Calculated results with some random noise added

m-HfO2, Ti–N complex (Ti_Hf–N_i) | approximate HSE (remark: Ti_Hf–N_i(+5) may not be converged; Ti_Hf–N_i can rearrange into a lower defect; N_i can rearrange into a lower defect) | binding energy (positive if they attract) (Fermi level at the host's own trapped hole's level) 1.89 eV
4H-SiC (space group P63mc), As on Si's site next to interstitial F | approximate HSE | binding energy (positive if they attract) (between neutral defects) 3.27 eV
α-Al2O3 (space group R-3c), F–Y complex (F_O–Y_Al) | approximate HSE (remark: some electrons of F_O–Y_Al(-2) may be the host's own) | transition level above valence band (-1/-2) 7.35 eV